Surrogate-model predictions

HfZrO<sub>4</sub> (Pc, #7), (Ba<sub>Zr</sub>–W<sub>Hf</sub>) defect complex, atomically ordered alloy
functional: surrogate hybrid DFT (HSE06)
binding energy of the complex (Ba<sub>Zr</sub>[2−] + W<sub>Hf</sub>[2+] ⇌ (Ba<sub>Zr</sub>–W<sub>Hf</sub>)[0], positive = bound): 1.1 eV

diamond cubic Si (Fd-3m), Pd on Si's site next to Sn on Si's site
functional: ML-predicted hybrid DFT (HSE06)
binding energy of the complex (Pd<sub>Si</sub>[−] + Sn<sub>Si</sub>[0] ⇌ (Pd<sub>Si</sub>–Sn<sub>Si</sub>)[−], positive = bound): 0.13 eV

monoclinic HfO2 (P21/c), Be on Hf's site next to S on O's site
functional: ML-predicted hybrid DFT (HSE06)
binding energy of the complex (neutral defects, positive = bound): 4.46 eV

β-Ga2O3 (C2/m), W on Ga's site next to Zn on Ga's site
functional: ML-predicted hybrid DFT (HSE06)
binding energy of the complex (W<sub>Ga</sub>[3+] + Zn<sub>Ga</sub>[−] ⇌ (W<sub>Ga</sub>–Zn<sub>Ga</sub>)[2+], positive = bound): 1.35 eV

zinc-blende SiGe, (B<sub>Ge</sub>–Cr<sub>i</sub>) defect complex, atomically ordered alloy
functional: ML-estimated hybrid DFT (HSE06)
binding energy of the complex (neutral defects, positive = bound): 1.34 eV

wurtzite GaN, (Ti<sub>Ga</sub>–Mn<sub>i</sub>) defect complex
functional: surrogate hybrid DFT (HSE06)
binding energy of the complex (Ti<sub>Ga</sub>[+] + Mn<sub>i</sub>[2+] ⇌ (Ti<sub>Ga</sub>–Mn<sub>i</sub>)[3+], positive = bound): -0.82 eV

wurtzite BeO (P63mc), Sc on Be's site next to W on Be's site
functional: ML-predicted hybrid DFT (HSE06)
binding energy of the complex (Sc<sub>Be</sub>[+] + W<sub>Be</sub>[3+] ⇌ (Sc<sub>Be</sub>–W<sub>Be</sub>)[4+], positive = bound): -2.02 eV

zinc-blende AlAs (F-43m), F on As's site next to interstitial Ni
functional: estimated hybrid DFT (HSE06)
binding energy of the complex (F<sub>As</sub>[2+] + Ni<sub>i</sub>[0] ⇌ (F<sub>As</sub>–Ni<sub>i</sub>)[2+], positive = bound): 0.57 eV

wurtzite ZnO (P63mc), Ag on Zn's site next to Nb on Zn's site
functional: ML-estimated hybrid DFT (HSE06)
binding energy of the complex (Ag<sub>Zn</sub>[−] + Nb<sub>Zn</sub>[3+] ⇌ (Ag<sub>Zn</sub>–Nb<sub>Zn</sub>)[2+], positive = bound): 1.51 eV

α-quartz SiO2 (P3221), Ca on Si's site next to Ga on Si's site
functional: ML-hybrid DFT (HSE06)
binding energy of the complex (neutral defects, positive = bound): 1.98 eV

2H-AlN, (Sn<sub>Al</sub>–Be<sub>i</sub>) defect complex
functional: surrogate hybrid DFT (HSE06)
binding energy of the complex (neutral defects, positive = bound): 1.14 eV

4H-SiC (P6<sub>3</sub>mc, #186), (In<sub>Si</sub>–H<sub>i</sub>) defect complex
functional: estimated hybrid DFT (HSE06)
binding energy of the complex (neutral defects, positive = bound): 3.17 eV

zinc-blende GaAs (F-43m, #216), (K<sub>Ga</sub>–Zn<sub>Ga</sub>) defect complex
functional: ML-hybrid DFT (HSE06)
binding energy of the complex (K<sub>Ga</sub>[0] + Zn<sub>Ga</sub>[−] ⇌ (K<sub>Ga</sub>–Zn<sub>Ga</sub>)[−], positive = bound): 0.24 eV

bixbyite In2O3 (Ia-3), Sc on In's site next to Se on O's site
functional: ML-predicted hybrid DFT (HSE06)
binding energy of the complex (Sc<sub>In</sub>[0] + Se<sub>O</sub>[4+] ⇌ (Sc<sub>In</sub>–Se<sub>O</sub>)[4+], positive = bound): 0.51 eV

beta-Si3N4 (P63/m), Si on N's site next to interstitial Na
functional: ML-estimated hybrid DFT (HSE06)
binding energy of the complex (neutral defects, positive = bound): 3.45 eV

CuAu-I ordered InGaAs2 (P-4m2), Ni on In's site next to Te on As's site, an ordered alloy
functional: ML-hybrid DFT (HSE06)
binding energy of the complex (Ni<sub>In</sub>[−] + Te<sub>As</sub>[+] ⇌ (Ni<sub>In</sub>–Te<sub>As</sub>)[0], positive = bound): 0.46 eV

theta-Al<sub>2</sub>O<sub>3</sub>, (Mg<sub>Al</sub>–Zr<sub>Al</sub>) defect complex
functional: estimated hybrid DFT (HSE06)
binding energy of the complex (neutral defects, positive = bound): 5.45 eV

monoclinic ZrO2 (P21/c), Ca on Zr's site next to interstitial Li
functional: ML-estimated hybrid DFT (HSE06)
binding energy of the complex (Ca<sub>Zr</sub>[2−] + Li<sub>i</sub>[+] ⇌ (Ca<sub>Zr</sub>–Li<sub>i</sub>)[−], positive = bound): 0.68 eV

2H-WSe<sub>2</sub>, (Li<sub>W</sub>–Va<sub>W</sub>) defect complex
functional: ML-predicted hybrid DFT (HSE06)
binding energy of the complex (Li<sub>W</sub>[−] + Va<sub>W</sub>[0] ⇌ (Li<sub>W</sub>–Va<sub>W</sub>)[−], positive = bound): 2.2 eV

rutile (TiO<sub>2</sub>), (P<sub>Ti</sub>–Si<sub>Ti</sub>) defect complex
functional: ML-estimated hybrid DFT (HSE06)
binding energy of the complex (P<sub>Ti</sub>[+] + Si<sub>Ti</sub>[+] ⇌ (P<sub>Ti</sub>–Si<sub>Ti</sub>)[2+], positive = bound): 0.25 eV

h-BN (P6<sub>3</sub>/mmc, #194), (Cl<sub>N</sub>–F<sub>N</sub>) defect complex
functional: ML-estimated hybrid DFT (HSE06)
binding energy of the complex (Fermi level at the conduction band minimum, positive = bound): 1.77 eV

zinc-blende GaP (F-43m, #216), (Be<sub>i</sub>–H<sub>i</sub>) defect complex
functional: ML-estimated hybrid DFT (HSE06)
binding energy of the complex (Be<sub>i</sub>[0] + H<sub>i</sub>[−] ⇌ (Be<sub>i</sub>–H<sub>i</sub>)[−], positive = bound): 0.77 eV

InGaZnO<sub>4</sub> (P2/m, #10), (Sr<sub>Zn</sub>–Sr<sub>Zn</sub>) defect complex, atomically ordered alloy
functional: surrogate hybrid DFT (HSE06)
binding energy of the complex (Sr<sub>Zn</sub>[0] + Sr<sub>Zn</sub>[0] ⇌ (Sr<sub>Zn</sub>–Sr<sub>Zn</sub>)[0], positive = bound): 0.02 eV

α-Ge, (Mg<sub>Ge</sub>–N<sub>i</sub>) defect complex
functional: ML-predicted hybrid DFT (HSE06)
binding energy of the complex (Fermi level in the middle of the gap, positive = bound): 1.17 eV

CaF<sub>2</sub> (Fm-3m, #225), (Ba<sub>Ca</sub>–Si<sub>Ca</sub>) defect complex
functional: ML-hybrid DFT (HSE06)
binding energy of the complex (neutral defects, positive = bound): 0.36 eV

rutile SnO<sub>2</sub>, (Zn<sub>Sn</sub>–Zr<sub>Sn</sub>) defect complex
functional: surrogate hybrid DFT (HSE06)
binding energy of the complex (Fermi level in the middle of the gap, positive = bound): 0.35 eV

cubic BAs (F-43m), Li on B's site next to interstitial Li
functional: estimated hybrid DFT (HSE06)
binding energy of the complex (Li<sub>B</sub>[0] + Li<sub>i</sub>[+] ⇌ (Li<sub>B</sub>–Li<sub>i</sub>)[+], positive = bound): 0.81 eV